Task: estimate the ML-r2SCAN+rVV10 with HSE06 band edges result for Si(111) [Fd-3m] with a Bi4Si3O12(110) [I-43d] overlayer.
Answer: valence offset (film less substrate) -2.46 eV